Surrogate-model predictions

Formula	Symmetry	Case	Method	Result
zinc-blende AlAs	F-43m	B on Al's site next to interstitial C	ML-predicted HSE06	binding energy (positive if they attract) (B_Al(0) + C_i(0) → B_Al–C_i(0)) 0.92 eV
alpha-aluminum oxide	-	P_O-S_O complex	estimated HSE06	binding energy (positive if they attract) (P_O(+1) + S_O(0) → P_O–S_O(+1)) 1.37 eV
InGaZnO4	P2/m	Y on Ga's site next to a vacancy of Ga, an ordered alloy	ML-estimated HSE06	binding energy (positive if they attract) (Y_Ga(0) + v_Ga(0) → Y_Ga–v_Ga(0)) 0.7 eV
4H-silicon carbide	-	Te_C-Fe_i complex	ML-estimated HSE06	binding energy (positive if they attract) (Te_C(0) + Fe_i(0) → Te_C–Fe_i(0)) 0.47 eV
h-boron nitride	-	Mg_B-Li_i complex	ML-predicted HSE06	binding energy (positive if they attract) (Mg_B(-1) + Li_i(+1) → Mg_B–Li_i(0)) 2.32 eV
B1 magnesia	-	B_Mg-Ge_Mg complex	ML-HSE06	binding energy (positive if they attract) (between neutral defects) 1.77 eV
molybdenite (molybdenum disulphide)	P6_3/mmc, no. 194	O_S-Y_Mo complex	ML-estimated HSE06	binding energy (positive if they attract) (Fermi level at the valence band's top) 0.82 eV
monoclinic hafnia	-	Lu_Hf-Se_O complex	estimated HSE06	binding energy (positive if they attract) (between neutral defects) 1.61 eV
ordered Hf0.5Zr0.5O2	Pc, no. 7	Ca_Zr-In_Hf complex, ordered arrangement of the alloy atoms	estimated HSE06	binding energy (positive if they attract) (Fermi level at the host's own trapped hole's level) 0.81 eV
A-lanthana	-	Be_La-C_La complex	ML-estimated HSE06	binding energy (positive if they attract) (Be_La(+1) + C_La(+1) → Be_La–C_La(+2)) 1.1 eV
alpha-quartz silicon dioxide	-	K_Si-P_Si complex	surrogate HSE06	binding energy (positive if they attract) (between neutral defects) 6.57 eV
wurtzite GaN	P63mc	S on N's site next to interstitial F	estimated HSE06	binding energy (positive if they attract) (Fermi level at mid-gap) 0.67 eV
diamond cubic silicon	-	Al_Si-Zn_Si complex	ML-estimated HSE06	binding energy (positive if they attract) (Al_Si(-1) + Zn_Si(+1) → Al_Si–Zn_Si(0)) 1.16 eV
anatase (titania)	-	Sc_Ti-Na_i complex	surrogate HSE06	binding energy (positive if they attract) (Sc_Ti(0) + Na_i(+1) → Sc_Ti–Na_i(+1)) 0.04 eV
zinc-blende ZnS	-	potassium substitutional on zinc paired with an oxygen substitutional on sulfur	surrogate HSE06	binding energy (positive if they attract) (K_Zn(-1) + O_S(+1) → K_Zn–O_S(0)) 1.61 eV
bixbyite indium(III) oxide	Ia-3, no. 206	Be_In-N_O complex	surrogate HSE06	binding energy (positive if they attract) (Be_In(-1) + N_O(+3) → Be_In–N_O(+2)) 2.83 eV
monoclinic zirconium dioxide	-	Ta_Zr-C_i complex	surrogate HSE06	binding energy (positive if they attract) (Ta_Zr(+1) + C_i(+1) → Ta_Zr–C_i(+2)) -0.01 eV
rutile stannic oxide	-	P_O-Fe_i complex	estimated HSE06	binding energy (positive if they attract) (P_O(+3) + Fe_i(+2) → P_O–Fe_i(+5)) -0.93 eV
cubic Y2O3	Ia-3	Sr on Y's site next to Zr on Y's site	ML-predicted HSE06	binding energy (positive if they attract) (Sr_Y(-1) + Zr_Y(+1) → Sr_Y–Zr_Y(0)) 0.39 eV
tetragonal STO	I4/mcm, no. 140	W_Sr-Y_Sr complex	estimated HSE06	binding energy (positive if they attract) (W_Sr(0) + Y_Sr(+1) → W_Sr–Y_Sr(+1)) 0.01 eV
zinc-blende indium(III) phosphide	F-43m, no. 216	K_In-Zn_In complex	ML-estimated HSE06	binding energy (positive if they attract) (K_In(+2) + Zn_In(-1) → K_In–Zn_In(+1)) 0.85 eV
ZrSiO4	I41/amd	K on Zr's site next to a vacancy of Zr	ML-estimated HSE06	binding energy (positive if they attract) (Fermi level at mid-gap) -1.94 eV
β-gallium(III) oxide	C2/m, no. 12	Zr_Ga-Be_i complex	surrogate HSE06	binding energy (positive if they attract) (between neutral defects) 0.18 eV
zinc-blende GaAs	F-43m	F on As's site next to interstitial H	ML-HSE06	binding energy (positive if they attract) (F_As(0) + H_i(+1) → F_As–H_i(+1)) 1.96 eV
zinc-blende Si0.5Ge0.5	-	I_Ge-Sn_Ge complex, ordered arrangement of the alloy atoms	surrogate HSE06	binding energy (positive if they attract) (Fermi level at mid-gap) 0.04 eV
diamond (carbon)	-	Sn_C-Fe_i complex	ML-HSE06	binding energy (positive if they attract) (Sn_C(0) + Fe_i(+2) → Sn_C–Fe_i(+2)) 0.79 eV
diamond-cubic germanium	-	In_Ge-Si_Ge complex	ML-predicted HSE06	binding energy (positive if they attract) (In_Ge(-1) + Si_Ge(0) → In_Ge–Si_Ge(-1)) 0 eV
zinc-blende gallium antimonide	-	I_Sb-H_i complex	surrogate HSE06	binding energy (positive if they attract) (between neutral defects) 1.36 eV